At the ML-r2SCAN with HSE06's shift level, glassy Ta0.52Nb0.48Ox (remark: a learned potential made the glass; this method failed a lab check) shows an estimated Tauc gap of 4.3 eV.